Neural-network predictions for materials that may not exist (not first-principles results).

We ran ML-HSE06 + spin-orbit coupling on CdSe/In0.75Ga0.25As0.1875P0.8125 on Zn0.125Cd0.875Se(001) (remark: this method failed a lab check) and found that its ΔEv (CdSe relative to In₀.₇₅Ga₀.₂₅As₀.₁₈₇₅P₀.₈₁₂₅) is -0.6 eV.
We ran ML-DD-RSH-CAM on C on the As site in orthorhombic K₂LiInAs₂ (Cmce) (remark: further charges may be stable) and found that its trap level Et − Ev (+/0) is 0.4 eV.
We ran ML-r2SCAN+D3 on GaSiS glass (atomic ratio Ga:Si:S = 41:3:56) (remark: a learned potential made the glass) and found that its estimated electronic gap not counting tail states is 2.4 eV.
We ran ML-r2SCAN+rVV10 on triclinic C₂H₇N₄SBr (P-1) and found that its electron effective mass m* is 4 m₀.
When InOF(100) on Ca₃WO₆(10-1) is calculated with ML-r2SCAN+rVV10 (remark: this method failed a lab check), the work of interfacial separation is 2.2 J m⁻².
When a dilute Ir solute in Co (Fm-3m) is calculated with ML-DFT-r2SCAN, the heat of solution ΔH_sol from the pure element is 0.2 eV.
When amorphous Ga0.6B0.4O1.5 on GaN is calculated with ML-r2SCAN with hybrid band edges (remark: a learned potential made the glass; this method failed a lab check), the ΔEc (Ga₀.₆B₀.₄O₁.₅ relative to GaN) is 1.6 eV.
When a (110) slab of tetragonal SrPt₂Cd₄ (P4₂/mnm) is calculated with ML-DFT-r2SCAN, the specific surface energy is 0.9 J m⁻².
We ran ML-DFT-r2SCAN on tetragonal Ni₃Mo₅Pt₄ (P4/mmm) and found that its G-modulus is 123 GPa.
When orthorhombic Zr₂Bi₆Mo₃Pd₃Rh₁₂ (Cmcm) is calculated with ML-DFT-r2SCAN, the intraband plasma frequency is 2.6 eV.
When monoclinic Sc₆Pt₂Se₃S (C2/m) is calculated with ML-DFT-r2SCAN, the intraband plasma frequency is 2.4 eV.
When monoclinic SrMg₆Ga₂ (C2/m) is calculated with ML-DFT-r2SCAN, the estimated band gap is 0.0 eV.